Estimates, from a fitted model

The ML-estimated atomic volume of Ba2CoNiSe4 is 24.8 Å³ per atom at ambient temperature.
The ML-estimated melting temperature T_m of chromium diarsenide (CrAs2) is 1369 K at ambient temperature.
The ML-estimated bandgap of AlAs0.14P0.86 (F-43m) is 2.39 eV at ambient temperature.
The ML-estimated atomic volume of Ca2AsH4Br13 is 27.0 Å³ per atom at ambient temperature.